# Surrogate-model predictions for materials that may not exist

[ML-r2SCAN meta-GGA] Eu₃Zn₃SiGe₂ in #164: elastic constant C11 = 130 GPa
[ML-DFT-LDA] Na₂Ti₄Ta₄NdN₁₁ in #166 (remark: 4f moments left out): total magnetic moment per atom = 0.000 μ_B/atom